Estimates for ideal, clean interfaces

At the ML-predicted r2SCAN+rVV10 level, I4/mcm Ta5Ge3(110) on R-3m B6P(0001) (remark: this method failed a lab check: work of separation) shows a work of separation of 4.12 J m-2.
According to ML-predicted r2SCAN+rVV10, R-3m MgCN$_2$(11-20) with a P6/mmm TiB$_2$(0001) overlayer (remark: this method failed a lab check: work of separation) has a work of separation of 2.47 J m-2.
At the ML-predicted r2SCAN+rVV10 level, P6$_3$/m Nb$_3$Te$_4$(10-10) with a P2$_1$3 PtAl(100) overlayer shows a work of separation of 1.5 J m-2.
At the ML-predicted r2SCAN+rVV10 level, Fm-3m ThO$_2$(110) with a Fm-3m ZrC(100) overlayer (remark: this method failed a lab check: work of separation) shows a work of separation of 0.99 J m-2.
At the ML-predicted r2SCAN+rVV10 level, P6$_3$/mmc Mg(10-10) with a Fd-3m YIr$_2$(111) overlayer shows a work of separation of 2.93 J m-2.
According to ML-predicted r2SCAN+rVV10, F-43m InSb(110) with an I4/m Zr$_5$Te$_4$(100) overlayer (remark: this method failed a lab check: work of separation) has a work of separation of 0.45 J m-2.
At the ML-predicted r2SCAN+rVV10 level, I4/mmm Ba$_2$HfS$_4$(001) with a P-3m1 ZrTe$_2$(0001) overlayer (remark: this method failed a lab check: work of separation) shows a work of separation of 0.36 J m-2.
At the ML-predicted r2SCAN+rVV10 level, Fd-3m C(111) with a Fm-3m KF(100) overlayer shows a work of separation of 0.29 J m-2.
At the ML-predicted r2SCAN+rVV10 level, I4/mmm VNi$_3$(001) with a Fd-3m YPt$_2$(110) overlayer shows a work of separation of 4.07 J m-2.
At the ML-predicted r2SCAN+rVV10 level, Cmcm DyCl$_3$(010) with an I4/mmm In(101) overlayer (remark: this method failed a lab check: work of separation) shows a work of separation of 0.38 J m-2.
At the ML-predicted r2SCAN+rVV10 level, Fm-3m Rb2TeCl6(111) on Fm-3m Li2S(111) shows a work of separation of 0.34 J m-2.
At the ML-predicted r2SCAN+rVV10 level, Pm-3m Pd3Sn(110) on Fd-3m MgAl2O4(100) (remark: this method failed a lab check: work of separation) shows a work of separation of 1.32 J m-2.